# Estimates from a network trained on simulations for real and hypothetical materials (not simulated directly)

Compound, Theory, Remark, Electron barrier [eV]
Ca2N/AlGaSb2(110) stack, ML-r2SCAN with HSE06 band edges, this method failed a lab check, 0.39